Estimates, from a fitted model

Columns: ML-estimated band gap energy [electron volts]; ML-estimated incompressibility [gigapascals]; ML-estimated shear modulus [gigapascals]
La5Mg4Al3Sn4O24: 4.6 149 74
Cr(HO)2: 2.7 57 39
ZrAu2O5: 2.2 161 63
In0.9Hg0.1Sb0.72Te0.28: 0.38 42.6 19
Cs2Sb3S7Br: 2.0 17.9 10
BiCoSO: 0.8 75 37
Sr1.6Mg0.4GeN2 (space group Cmce): 1.5 78 44
Ag2Pt2Se3S4: 0.8 52 22
Tl2S2.4Te0.6: 1.4 23.1 10
TlSbS0.4O1.6: 2.0 23.0 13
As2GaLi3: 1.5 44.2 38
Na3P0.7Sb0.3: 1.2 24.8 15
CsLi0.42W1.58O6: 3.7 52 26
Ba3GaH3N4: 2.4 53 23
Sn0.3Si0.7S2: 3.0 20.6 13
KYTe4O10: 3.7 36.5 22